Estimates for ideal, clean interfaces

Crystal & Method & Work of separation [J/m²] \\
\hline
PtO$_{2}$(010) on top of CaMg$_{2}$As$_{2}$(0001) & estimated r2SCAN+rVV10 & 1.76 \\